Estimates, from a fitted model

For each compound: ML-estimated shear modulus μ [gigapascals]; ML-estimated mean atomic volume [Å³/atom]; ML-estimated formation enthalpy [eV/atom]; ML-estimated linear thermal expansion coefficient [10⁻⁶/K]; ML-estimated bulk modulus K [GPa]
CsBe3Cl7 | 7.7 25.5 -1.9 31 13.4
Cu3In | 38.0 13.94 -0.06 19 116
Co2Si0.6Ge0.4K2O5 | 27.8 14.74 -2.0 16 68
Sr3TiO5 | 53 14.97 -3.3 12 86
F2Sm | 34.7 15.38 -3.9 16 79
Ba0.85Sr0.15MgSi2O6 | 54 12.72 -3.3 11 88
In4As3Sb | 26.8 29.3 -0.24 4.8 56
ZrZnNi2Sb2 | 49.3 18.34 -0.60 12 101
Mg3Mo | 36.9 19.47 0.08 15 66
CrCl5 | 5.1 26.0 -0.78 32 9.8
gold(III) iodide | 6.9 37.5 -0.06 35 13.0
Al2.62Pt1.38 | 44.1 17.13 -0.9 9 143
Ca0.96Sr0.04CO3 | 33.6 11.91 -2.5 20 70
Ba2As2O5 | 24.5 18.10 -2.4 16 45.6
Ni4Sb9.2Sn2.8 | 40.2 22.7 -0.22 13 80
Ga1.63Pd2.37 | 48.3 14.55 -0.67 14 154